{"compound": "Se₄As₂S", "space_group": "I4₁/amd", "method": "ML-r2SCAN+rVV10", "Poisson ratio": 0.314}
{"compound": "amorphous Co₂₁Fe₇₀Hf₉", "method": "ML-r2SCAN", "remark": "a learned potential made the glass", "mean coordination": 12.7}
{"compound": "RbTl₂ZnCl₅", "space_group": "I4/mcm", "method": "ML-r2SCAN+rVV10", "E_CB2 − E_CB1 [eV]": 0.34}
{"compound": "Mo₂Ru₃Ga₂", "space_group": "P4/mmm", "method": "ML-r2SCAN", "interband contribution to ε_2 at 1 eV": 26.2}
{"compound": "Rb2ZrSb2S6", "space_group": "P-3", "method": "ML-r2SCAN+rVV10", "hole effective mass m_h* in the (001) plane [mₑ]": 1.07}
{"compound": "Pt₃GeHf₅", "space_group": "P31m", "method": "ML-r2SCAN+rVV10", "real part of the dielectric function at 633 nm": 1.7}
{"compound": "In0.0625Al0.625Ga0.3125As/In0.3125Al0.6875As0.375P0.625 on Al0.3125Ga0.6875P(001)", "method": "ML-HSE06 + SOC", "predicted band gap E_g of In₀.₀₆₂₅Al₀.₆₂₅Ga₀.₃₁₂₅As [eV]": 1.50}
{"compound": "Mg₃Cu₄Ga₇", "space_group": "C2/m", "method": "ML-r2SCAN", "ħω_p (intraband, unscreened) [eV]": 6.12}
{"compound": "Zr₉Al₃Pt₁₃Rh₃Au₆", "space_group": "Amm2", "method": "ML-r2SCAN", "interband contribution to ε_2 at 5 eV": 10.7}
{"compound": "AgCa₂AlSe₄", "space_group": "I4̄2m", "method": "ML-r2SCAN+rVV10", "width of the largest phonon bandgap [cm-1]": 74}
{"compound": "tetragonal silver gallium selenide (101)/tetragonal copper indium sulfide (110), lattice match 2", "method": "ML-r2SCAN+rVV10 with HSE06 band edges", "conduction band offset of AgGaSe₂ with respect to CuInS₂ [eV]": 0.12}
{"compound": "Nd₂Co₂Ga", "space_group": "Immm", "method": "ML-r2SCAN", "interband contribution to ε_2 at 1.25 eV": 32.2}